Surrogate-model predictions

ML-predicted HSE gives the complex formed by Hf on the In site and interstitial H (Hf_In–H_i) in zinc blende InP (space group F-43m) an association energy for Hf_In^+1 + H_i^+1 → (Hf_In–H_i)^+2 (isolated defects minus complex) of -0.25 eV.
estimated HSE gives P on Ge's site next to interstitial Be in diamond-cubic Ge (space group Fd-3m) an association energy for E_F at midgap (isolated defects minus complex) of 0.44 eV.
surrogate HSE gives C on O's site next to interstitial O in beta-Ga2O3 (space group C2/m) an association energy for Fermi level at the host's own trapped hole's level (isolated defects minus complex) of 1.03 eV.
ML-estimated HSE gives As on Hf's site next to Ta on Hf's site in HfZrO4 (space group Pc) (an ordered alloy) an association energy for neutral pair from neutral constituents (isolated defects minus complex) of 1.85 eV.
surrogate HSE predicts that the complex formed by C on the O site and F on the O site (C_O–F_O) in wurtzite BeO has an association energy for C_O^+3 + F_O^+1 → (C_O–F_O)^+4 (isolated defects minus complex) of -1.49 eV.
estimated HSE predicts that the complex formed by S on the O site and Se on the O site (S_O–Se_O) in wurtzite ZnO (space group P6_3mc) has an association energy for E_F at the VBM (isolated defects minus complex) of 0.48 eV.
ML-HSE gives the complex formed by Sc on the Si site and interstitial Mn (Sc_Si–Mn_i) in 4H-SiC (space group P6_3mc) an association energy for Sc_Si^-1 + Mn_i^+1 → (Sc_Si–Mn_i)^0 (isolated defects minus complex) of 1.11 eV.
estimated HSE predicts that the complex formed by C on the Al site and Ta on the Al site (C_Al–Ta_Al) in α-Al2O3 (space group R-3c) has an association energy for C_Al^0 + Ta_Al^+1 → (C_Al–Ta_Al)^+1 (isolated defects minus complex) of 2.35 eV.
ML-predicted HSE gives the complex formed by Be on the Ga site and Sc on the Ga site (Be_Ga–Sc_Ga) in zinc blende GaAs (space group F-43m) an association energy for E_F at the VBM (isolated defects minus complex) of 0.03 eV.
ML-predicted HSE predicts that Si on B's site next to interstitial Co in h-BN (space group P63/mmc) has an association energy for Si_B^-1 + Co_i^+1 → (Si_B–Co_i)^0 (isolated defects minus complex) of 2.19 eV.
estimated HSE predicts that Nb on Zr's site next to Re on Zr's site in monoclinic ZrO2 (space group P21/c) has an association energy for neutral pair from neutral constituents (isolated defects minus complex) of 0.15 eV.
ML-estimated HSE gives the complex formed by P on the O site and W on the Ga site (P_O–W_Ga) in InGaZnO4 (space group P2/m) (modeled as an ordered alloy) an association energy for E_F at midgap (isolated defects minus complex) of 0.76 eV.
ML-estimated HSE gives the complex formed by Ba on the Mo site and C on the S site (Ba_Mo–C_S) in 2H-MoS2 (space group P6_3/mmc) an association energy for neutral pair from neutral constituents (isolated defects minus complex) of 1.57 eV.
surrogate HSE predicts that the complex formed by Si on the Al site and interstitial C (Si_Al–C_i) in wurtzite AlN (space group P6_3mc) has an association energy for Si_Al^+1 + C_i^+1 → (Si_Al–C_i)^+2 (isolated defects minus complex) of -0.34 eV.
ML-estimated HSE gives the complex formed by Al on the In site and S on the O site (Al_In–S_O) in cubic In2O3 an association energy for E_F at the CBM (isolated defects minus complex) of 0.32 eV.
estimated HSE predicts that Al on Ge's site next to Lu on Ge's site in alpha-quartz GeO2 (space group P3121) has an association energy for Al_Ge^0 + Lu_Ge^0 → (Al_Ge–Lu_Ge)^0 (isolated defects minus complex) of 1.05 eV.
ML-estimated HSE predicts that B on Si's site next to Mo on Si's site in Si2N2O (space group Cmc21) has an association energy for neutral pair from neutral constituents (isolated defects minus complex) of 2.45 eV.
ML-estimated HSE predicts that the complex formed by substitutional Ca and substitutional Sn (Ca_Si–Sn_Si) in c-Si has an association energy for Ca_Si^0 + Sn_Si^0 → (Ca_Si–Sn_Si)^0 (isolated defects minus complex) of 0.42 eV.
ML-estimated HSE gives the complex formed by Si on the Ga site and interstitial Li (Si_Ga–Li_i) in GaSb-I an association energy for Si_Ga^+1 + Li_i^+1 → (Si_Ga–Li_i)^+2 (isolated defects minus complex) of -0.28 eV.
ML-HSE predicts that the complex formed by Be on the Ga site and interstitial H (Be_Ga–H_i) in wurtzite GaN (space group P6_3mc) has an association energy for Be_Ga^-1 + H_i^+1 → (Be_Ga–H_i)^0 (isolated defects minus complex) of 1.64 eV.
surrogate HSE predicts that Be on Ti's site next to interstitial H in anatase TiO2 (space group I41/amd) has an association energy for E_F at midgap (isolated defects minus complex) of 0.67 eV.
ML-HSE predicts that the complex formed by Be on the Hf site and Ta on the Hf site (Be_Hf–Ta_Hf) in ferroelectric orthorhombic HfO2 has an association energy for Be_Hf^-1 + Ta_Hf^+1 → (Be_Hf–Ta_Hf)^0 (isolated defects minus complex) of 0.5 eV.
ML-estimated HSE gives the complex formed by C on the Si site and In on the Si site (C_Si–In_Si) in β-Si3N4 (space group P6_3/m) an association energy for C_Si^-2 + In_Si^-1 → (C_Si–In_Si)^-3 (isolated defects minus complex) of -0.3 eV.
estimated HSE gives a vacancy of O next to interstitial C in rutile SnO2 (space group P42/mnm) an association energy for V_O^+2 + C_i^+2 → (V_O–C_i)^+4 (isolated defects minus complex) of 0.11 eV.
ML-predicted HSE gives interstitial Cl next to interstitial N in ceria (CeO2) (space group Fm-3m) an association energy for Cl_i^+1 + N_i^+2 → (Cl_i–N_i)^+3 (isolated defects minus complex) of 0.34 eV.
estimated HSE gives P on O's site next to interstitial C in cubic Y2O3 (space group Ia-3) an association energy for P_O^+4 + C_i^+4 → (P_O–C_i)^+8 (isolated defects minus complex) of -2.16 eV.
estimated HSE gives Al on Si's site next to As on O's site in alpha-quartz SiO2 (space group P3221) an association energy for neutral pair from neutral constituents (isolated defects minus complex) of 3.03 eV.
ML-predicted HSE gives the complex formed by Fe on the Ge site and a Si vacancy (Fe_Ge–V_Si) in zinc blende SiGe (space group F-43m) (modeled as an ordered alloy) an association energy for Fe_Ge^+1 + V_Si^0 → (Fe_Ge–V_Si)^+1 (isolated defects minus complex) of 1.18 eV.
ML-predicted HSE predicts that the complex formed by Al on the Sn site and interstitial Na (Al_Sn–Na_i) in alpha-SnO has an association energy for E_F at midgap (isolated defects minus complex) of 0.4 eV.
ML-estimated HSE predicts that the complex formed by Ti on the W site and a W vacancy (Ti_W–V_W) in 2H-WSe2 has an association energy for neutral pair from neutral constituents (isolated defects minus complex) of 0.89 eV.
estimated HSE predicts that the complex formed by Na on the Mg site and Zn on the Mg site (Na_Mg–Zn_Mg) in MgO (space group Fm-3m) has an association energy for Na_Mg^0 + Zn_Mg^+1 → (Na_Mg–Zn_Mg)^+1 (isolated defects minus complex) of 0.64 eV.